Machine-learning estimates (not first-principles results):

1. Si-Al-O-N glass (cation ratio Si:Al = 87:13, N/(N+O) = 0.62): ML-r2SCAN with HSE06's shift (remark: a learned potential made the glass; this method failed a lab check) predicted optical gap E_opt from Tauc extrapolation 5.01 eV
2. aluminum bismuth oxide glass (Bi/(Al+Bi) = 0.2): ML-r2SCAN with HSE06's shift (remark: a learned potential made the glass; this method failed a lab check) predicted optical gap E_opt from Tauc extrapolation 4.27 eV
3. Hf-Ti-O-N glass (cation ratio Hf:Ti = 71:29, N/(N+O) = 0.22): ML-r2SCAN with HSE06's shift (remark: a learned potential made the glass; this method failed a lab check) predicted optical gap E_opt from Tauc extrapolation 3.46 eV
4. aluminum boron oxide glass (B/(Al+B) = 0.34): ML-r2SCAN with HSE06's shift (remark: a learned potential made the glass; this method failed a lab check) predicted optical gap E_opt from Tauc extrapolation 6.30 eV